| Compound | Space group | Case | Functional | Remark | Result |
|---|---|---|---|---|---|
| BaCeO3 | Pnma | (110) surface | ML-r2SCAN meta-GGA | - | surface formation energy 0.89 J/m² |
| CoO | P42/mmc | O vacancy, in the growth that favours it most | ML-r2SCAN with HSE06 band edges | further charges may be stable | defect formation energy at mid-gap 1.77 eV |
| tungsten mononitride (10$\bar{1}$2) (P$\bar{6}$m2) on Gd$_2$GeO$_5$ (110) (C2/c) | - | - | ML-r2SCAN+rVV10 with HSE06 band edges | this method failed a lab check; 4f levels left out | E$_c$ − E$_F$ at the interface 1.73 eV |
| GdSrAgAs2 | P3m1 | - | ML-r2SCAN meta-GGA | - | formation energy -1.20 eV per atom |
| Au$_3$CuSc$_4$ | Im$\bar{3}$m | - | ML-r2SCAN meta-GGA | - | bulk elastic modulus 112 GPa |
| MnK$_3$H$_5$ | I4/mcm | - | ML-HSE06 hybrid DFT | - | estimated bandgap 4.19 eV |
| GaFe$_2$Cu$_3$Se$_6$(11$\bar{2}$) | C2 | - | ML-r2SCAN meta-GGA | - | surface formation energy 0.42 J/m² |
| Ti$_{12}$Ge$_2$Ir$_6$Rh$_{15}$ | C2/m | - | ML-r2SCAN meta-GGA | - | estimated bandgap 0.00 eV |
| spinel Sc$_2$ZnO$_4$ | - | substitutional vanadium on the scandium site | ML-r2SCAN with HSE06 band edges | further charges may be stable | (0/-) level relative to the valence band maximum 4.36 eV |
| RhAg$_2$Ge$_4$ | P$\bar{4}$2m | - | ML-r2SCAN+rVV10 | without LO-TO splitting | maximum zone-center phonon frequency (no LO-TO splitting) 234 cm⁻¹ |
| platinum silicide (101) (Pnma) on Ba$_2$ZrO$_4$ (001) (I4/mmm) | - | - | ML-r2SCAN+rVV10 with HSE06 band edges | this method failed a lab check | E$_c$ − E$_F$ at the interface 1.35 eV |
| TlSc$_3$B$_5$ | Cmmm | B_Sc + Sc_B antisite pair, charge: 0 | ML-r2SCAN meta-GGA | - | site-exchange energy for two neighboring atoms 6.47 eV |
| molybdenum diboride (01$\bar{1}$2) (R$\bar{3}$m) on Ca$_3$Ti$_2$O$_7$ (100) (Cmc2$_1$) | - | - | ML-r2SCAN+rVV10 with HSE06 band edges | this method failed a lab check | E$_c$ − E$_F$ at the interface 0.38 eV |
| OsOF$_2$(105) | Immm | from the bulk band edges | ML-r2SCAN+rVV10 | - | ionization energy 6.61 eV |
| PbCuEr | P6$_3$mc | - | ML-r2SCAN meta-GGA | - | bulk elastic modulus 81 GPa |
| MgNiSn | P-62m | (11-21) surface | ML-r2SCAN meta-GGA | - | surface formation energy 0.94 J/m² |
| W$_2$Co$_2$Al$_7$Ti$_2$ScHf$_4$ | Cm | - | ML-r2SCAN meta-GGA | - | Drude plasma energy ħΩ_p 1.95 eV |
| SrPd2Ge2 | I4/mmm | - | ML-r2SCAN meta-GGA | - | average linear thermal expansion coefficient at room temperature 16.3 10⁻⁶/K |
| Sc$_3$AsS$_3$ | Pm$\bar{3}$m | As$_{i}$ migration, ion charge: 1, path: the easiest | ML-r2SCAN on a learned potential's paths | - | migration barrier E$_m$ 0.61 eV |
| Al$_2$InSc$_5$ | I4/mcm | - | ML-r2SCAN meta-GGA | - | estimated bandgap 0.00 eV |
| Ag3Bi3Te8P | Pm | (100) surface | ML-r2SCAN+rVV10 | - | surface formation energy 0.37 J/m² |
| Mo$_3$Bi$_4$Fe$_2$Sr$_6$O$_{22}$ | R3 | - | ML-HSE06 hybrid DFT | - | estimated bandgap 1.12 eV |
| Au | Fm$\bar{3}$m | isolated As solute atom | ML-r2SCAN meta-GGA | - | solution energy relative to the elemental solute 0.94 eV |
| SnLi$_3$Te | P4/nmm | - | ML-r2SCAN meta-GGA | - | shear elastic modulus 18.9 GPa |